Estimates for ideal, clean interfaces

surrogate r2SCAN+rVV10 gives P4/mmm TiAlN2(001) [rock salt (100)] on P41212 TeO2(101) (remark: this method failed a lab check: work of separation) a work of separation per unit area of 2.03 J/m^2.

surrogate r2SCAN+rVV10 predicts that cubic Fe$_3$O$_4$(110) deposited on zinc-blende ZnTe(110) (remark: this method failed a lab check: work of separation) has a work of separation per unit area of 0.84 J/m^2.